Approximate values from a learned model for real and hypothetical materials (not first-principles results).

triclinic CrNi4Rh(-115) (space group P-1, #2) by ML-RPBE -> adsorption energy of H by RPBE -0.6 eV
rhombohedral HoMo6Te8(10-17) (space group R-3, #148) by ML-r2SCAN meta-GGA -> adsorption energy of OH by r2SCAN -0.8 eV
LaAu3In2 (space group P63/mmc), (20-21) surface by ML-r2SCAN meta-GGA -> adsorption energy of CO by r2SCAN -0.8 eV
Sr3Sc2O6 (space group I4/mmm), (101) surface by an ML model of the study of adsorption in HSE06+D4 (starting from r2SCAN's structures) -> adsorption energy of F by HSE06+D4 0.1 eV